Surrogate-model predictions

Within ML-r2SCAN+rVV10, a film of HoTl(111) on Pt(100) is found to have a W_sep of 4.61 J m-2.
a film of ScPd₃(100) on CaZrO₃(100) was studied in ML-r2SCAN+rVV10 (remark: this method failed a lab check: work of separation), where its W_sep equals 1.77 J m-2.
a film of AgScSe₂(101̄2) on K₂S(111) was studied in ML-r2SCAN+rVV10, where its W_sep equals 0.43 J m-2.
Within ML-r2SCAN+rVV10, a film of cubic CsPbBr₃(110) on CsHgF₃(110) is found to have a W_sep of 0.67 J m-2.
Within ML-r2SCAN+rVV10, a film of CuInSe₂(110) on AlInP₂(112) [zincblende (110)] is found to have a W_sep of 1.52 J m-2.
Pnnm CaCl2(010) on Pm-3m CsPbBr3(100) was studied in ML-r2SCAN+rVV10, where its W_sep equals 0.45 J m-2.
CuZn(110) on HfO2(−111) (baddeleyite structure) was studied in ML-r2SCAN+rVV10 (remark: this method failed a lab check: a work of adhesion's change between two substrates), where its W_sep equals 0.94 J m-2.
a film of Ni₃Sn₄(001) on Sn(100) was studied in ML-r2SCAN+rVV10, where its W_sep equals 1.39 J m-2.